Estimates, from a fitted model

For each compound: ML-estimated direct gap [eV]; ML-estimated modulus of rigidity [GPa]; ML-estimated enthalpy of formation from the elements [eV atom⁻¹]; ML-estimated band gap [eV]
Zn₃LuP₃ is 1.67, 50, -0.73, 0.93
CaKP is 2.64, 16, -0.97, 1.69
TaAg3Se4 is 2.59, 10, -0.45, 2.26
Ir₂Na₂O₇ is 0.31, 42, -1.04, 0.27
GeNF is 5.05, 51, -1.23, 4.24
iron(III) selenide (Fe₂Se₃) is 0.79, 18, -0.35, 0.76
TbZr2SeN3 is 1.95, 76, -1.93, 1.91
TiSmPO₆ is 4.55, 63, -3.26, 3.54
Ga₂S₅Zn₂ is 2.22, 27, -0.93, 3.15
Al₂Ag₂Bi₂S₂.₂₅O₀.₇₅Cl₈ is 3.05, 9, -1.16, 2.35
Os₂Ca₂N₇ is 1.01, 79, -0.25, 1.09
Au₄CdCs₂S₄ is 2.80, 8, -0.62, 2.66
TiNa₃RbO₄ is 5.16, 23, -2.36, 4.40
cobalt(III) sulfide (Co₂S₃) is 0.99, 60, -0.53, 0.52
Sn0.94Ag0.06S is 1.28, 18, -0.48, 1.12
Ag₂Sb₃RuO₈ is 1.44, 36, -1.18, 1.74
TlSF₂ is 4.03, 7.7, -1.53, 3.34
Lu₂Te₃Cl₆O₂₁ is 5.42, 14, -0.84, 4.78
Zr₃PSeF₁₃ is 4.88, 15, -3.38, 4.10
GaP₀.₉₈Tl₀.₀₂ is 2.34, 53, -0.50, 2.20
Be0.99Mg0.01Te is 3.60, 40, -0.49, 2.85